Estimates, from a fitted model

Columns: ML-estimated Knoop hardness [GPa]; ML-estimated enthalpy of formation from the elements [eV/atom]; ML-estimated melting point [K]; ML-estimated Debye temperature [K]
Fe0.25Mn0.25Cd0.25In0.17PSe2.9S0.1: 2.19 -0.41 954 190
YZnPb: 2.36 -0.51 1457 250
B3Co: 20.1 -0.19 1774 900
BIr2: 10.3 -0.13 1899 330
Ru3C: 9.1 0.07 1925 450
Bi1.35Sb0.57Pd0.9Au0.1: 2.91 -0.26 842 160
V3NO2: 12.3 -1.86 2253 610
TlTe3H9: 0.93 0.04 401 140
Eu2Ni3Ge6O18: 9.6 -2.14 1674 430
Rb3YCl6: 0.52 -2.44 1045 170
Al3Si: 2.44 -0.02 848 430
CeO6: 3.02 -1.46 675 260
Mn4P2PtS: 5.2 -0.64 1377 320
Hf0.3Ta0.7B: 23.8 -0.89 3479 560
SbMo2Te4 (C2/m, No. 12): 2.46 -0.28 1237 170
Zr0.25Nb0.75: 2.34 -0.06 2175 230